Estimates, from a fitted model

# ML-estimated melting point [K]; ML-estimated Debye temperature [kelvin]; ML-estimated room-temperature thermal conductivity [W/m·K]; ML-estimated atomic volume Ω [Å³]; ML-estimated bulk modulus [GPa]
aluminum chromium oxide (Al2Cr3O12) = 1055 463 5.4 13.44 42
intermetallic TiZn12 = 950 334 34 14.95 90
Fe3K2P2Se8 = 956 174 1.5 26.0 20
HfO = 2887 419 13 12.10 230
C14H16NiF12B2O2 = 407 258 1.9 10.52 10
Rb2CdI4 = 690 98.5 0.47 45.6 10
cesium cerium ruthenium bromide (Cs2CeRuBr8) = 813 114 0.51 35.7 13